Estimated by a model fitted to DFT

F-43m HoAuSn(110) grown on F-43m BeS(110) by estimated r²SCAN+rVV10 -> work of separation 1 J/m²
Cu(001) on TaC(110) (rock salt structure) by estimated r²SCAN+rVV10 (remark: this method has passed no lab check, and failed one on pairs that react) -> work of separation 3.7 J/m²